These calculated values have been blurred a little, so none is exact.

Modelling a (11-23) grain boundary in Ru with interstitial S at site 1 with approximate LDA (VASP, on a learned potential's structure), one finds that the segregation energy normalized by the number of defects is about -1.95 eV.
For Ar(100) on rhombohedral Ga2O3(01-12), we find the approximate r2SCAN+rVV10 with HSE06 band edges band offset VBM(Ar) − VBM(Ga2O3) to be about -2.5 eV.
Note that the approximate r2SCAN (VASP, relaxed) segregation energy relative to the bulk for P for Si in plane 4 (site 1, with 4 Si as neighbours) at a contact of amorphous Zr0.50Si0.50 on Si, sample 3 is about -0.56 eV.
With the approximate HSE06 functional, the complex binding energy (neutral pair from neutral constituents, positive if bound) for Be on Ga's site next to O on As's site in zinc-blende GaAs (F-43m) works out to about 1.6 eV.
Based on approximate HSE06 + SOC, the segregation energy relative to the bulk for As substituting for Ge on the film side of the interface between Ge and amorphous Ti0.50Ge0.50 (sample 1, site 3, coordinated by 5 Ti and 2 Ge) is estimated at -1.4 eV.
Using approximate HSE06, we find that the interfacial segregation energy relative to bulk GaAs for a substitutional Ge impurity (Ga or In site) at the In0.25Ga0.75As/GaAs(001) interface (1.56×10¹⁴ per cm²) is 0.01 eV.
The approximate HSE06 value of the (+/0) CTL above the VBM for substitutional Mg on the Al site next to substitutional Mg on the Al site (MgAl–MgAl) in α-Al2O3 is about 0.0 eV.
